Neural-network predictions for possibly hypothetical materials

| Crystal | Space group | Case | Theory | Result |
|---|---|---|---|---|
| Ca12Zr3Cu14Ni | R-3m | (11-20) surface plane | ML-RPBE | E_ads(H) from RPBE -0.67 eV |
| Cu2GaAlTe4 | I-4 | (100) surface | ML-RPBE | ΔE_CO* (RPBE) -0.58 eV |